Hf3Ni3F4 [I-43d] was studied in ML-r²SCAN, where its bulk modulus B0 equals 144 GPa.
RuSbSr [Pmn21] was studied in ML-r2SCAN+rVV10, where its formation enthalpy equals -0.52 eV per atom.